A fitted model's guesses for known or invented materials (not simulated directly)

an ML model of a dielectric-dependent hybrid+SOC run on KTaO3/SrGe0.75Hf0.25O3 heterostructure (substrate: BaTiO3(001)) (remark: this method failed a lab check) finished: hole barrier from the first layer into the second = -0.26 eV